Surrogate-model predictions

ML-estimated r2SCAN+rVV10 predicts that the Hf(10-11) (P6_3/mmc)/HgF2(100) (Fm-3m) interface (remark: this method failed a lab check: work of separation) has a separation work of 5.77 J m-2.
ML-estimated r2SCAN+rVV10 gives the Re(0001) (P6_3/mmc)/W(111) (Pm-3n) interface a separation work of 5.73 J m-2.
ML-estimated r2SCAN+rVV10 predicts that the Cu6Sn5(001) (C2/c)/FeP2(010) (Pnnm) interface (remark: this method failed a lab check: work of separation) has a separation work of 1.72 J m-2.
ML-estimated r2SCAN+rVV10 gives the Ti2O(10-10) (P-3m1)/Ca3BiN(100) (Pm-3m) interface (remark: this method failed a lab check: work of separation) a separation work of 2.23 J m-2.
ML-estimated r2SCAN+rVV10 predicts that the VB2(10-12) (P6/mmm)/MoTe2(0001) (P6_3/mmc) interface (remark: this method failed a lab check: work of separation) has a separation work of 1.14 J m-2.
ML-estimated r2SCAN+rVV10 predicts that the Rb2Se(111) (Fm-3m)/Li2O(111) (Fm-3m) interface has a separation work of 0.22 J m-2.
ML-estimated r2SCAN+rVV10 predicts that the HfH2(101) (I4/mmm)/Ag2BaGeS4(001) (I-42m) interface (remark: this method failed a lab check: work of separation) has a separation work of 1.12 J m-2.
ML-estimated r2SCAN+rVV10 predicts that the VRh3(100) (Pm-3m)/Hf3Ge(110) (P4_2/n) interface has a separation work of 5.61 J m-2.
ML-estimated r2SCAN+rVV10 gives Co(0001) on YAlO3(001) (orthorhombic perovskite structure) (remark: this method failed a lab check: a work of adhesion's change between two substrates) an ideal work of separation (W_sep) of 1.56 J m-2.
ML-estimated r2SCAN+rVV10 predicts that the TaN(11-20) (P-62m)/KDyS2(10-14) (R-3m) interface (remark: this method failed a lab check: work of separation) has a separation work of 0.68 J m-2.
ML-estimated r2SCAN+rVV10 predicts that the LaCu2(10-11) (P6/mmm)/BiOCl(001) (P4/nmm) interface (remark: this method failed a lab check: work of separation) has a separation work of 0.66 J m-2.
ML-estimated r2SCAN+rVV10 predicts that Fm-3m CrN(100) on F-43m CdTe(100) has a separation work of 0.66 J m-2.